Estimates for ideal, clean interfaces

When a rhombohedral LaAlO₃(101̄4)/cubic GaN(110) stack is calculated with ML-estimated r2SCAN+rVV10, the work of separation is 2.44 J m-2. We ran ML-estimated r2SCAN+rVV10 on Aea2 Si2CN4(100) on P21/m TiS3(001) and found that its work of separation is 0.29 J m-2. When F-43m ZnS(110) on C2/m BaBiO3(010) is calculated with ML-estimated r2SCAN+rVV10, the work of separation is 0.87 J m-2. We ran ML-estimated r2SCAN+rVV10 on a cubic TiRu(100)/rhombohedral Ti₂O₃(0001) stack and found that its work of separation is 2.79 J m-2. When P63/mmc Ti3Al(0001) on Fm-3m Ca(110) is calculated with ML-estimated r2SCAN+rVV10, the work of separation is 1.84 J m-2. When a hexagonal ZrNi₃(101̄0)/hexagonal BeO(101̄0) stack is calculated with ML-estimated r2SCAN+rVV10 (remark: this method failed a lab check: work of separation), the work of separation is 2.03 J m-2. We ran ML-estimated r2SCAN+rVV10 on TiAl(101) on WC-ended W2C(110) (ζ-Fe2N structure) (remark: this method has passed no lab check, and failed one on pairs that react) and found that its work of separation is 4.12 J m-2. We ran ML-estimated r2SCAN+rVV10 on I4/mcm Ta2B(211) on I4/mcm CuAl2(211) and found that its work of separation is 4.02 J m-2. We ran ML-estimated r2SCAN+rVV10 on a TaN(101̄0) (P6̄m2)/tetragonal Ag₄SiO₄(101) stack (remark: this method failed a lab check: work of separation) and found that its work of separation is 1.33 J m-2. We ran ML-estimated r2SCAN+rVV10 on I4/mmm WSi2(101) on R-3m KLaS2(10-14) (remark: this method failed a lab check: work of separation) and found that its work of separation is 0.86 J m-2. When a trigonal Te(101̄0)/trigonal MgI₂(0001) stack is calculated with ML-estimated r2SCAN+rVV10, the work of separation is 0.18 J m-2. We ran ML-estimated r2SCAN+rVV10 on a hexagonal ScAl₃C₃(0001)/cubic ZnGa₂O₄(111) stack and found that its work of separation is 4.24 J m-2.